# ML estimates for possibly hypothetical materials (not first-principles results)

Task: estimate the ML-r2SCAN+rVV10 result for the WSi2(101)/Cd(0001) interface (remark: this method failed a lab check).
Answer: contact angle 0 deg

Task: estimate the ML-r2SCAN+rVV10 with HSE06 band edges result for the orthorhombic Ni3B(010)/hexagonal SrCuAs(11-20) interface, lattice match 4 (remark: this method failed a lab check).
Answer: hole injection barrier 0.0 eV

Task: estimate the ML-HSE06 result for RbReO4 in Pnma.
Answer: RI 1.58

Q: What does ML-r2SCAN+U shifted to the HSE06 gap give for TlTaMo2O8 in P3m1?
A: The photovoltaic efficiency limit of a 0.5 μm film from direct optical transitions is 4 %.

Q: What does ML-r²SCAN give for Ba2Mg2Te3As2O7 in P1?
A: The vibrational contribution to the free energy at 298 K is 5 meV/atom.

Task: estimate the ML-r2SCAN+U result for CoAlTeO6 in C2/c.
Answer: Poisson ratio 0.27

Q: What does ML-r²SCAN give for NdBiO2Te in P1?
A: The Fröhlich coupling constant α for electrons is 1.6.

Task: estimate the ML-r2SCAN+rVV10 result for Ba2ZnHfSe5 in Cmc21.
Answer: DOS effective mass md* of the conduction band 0.7 m0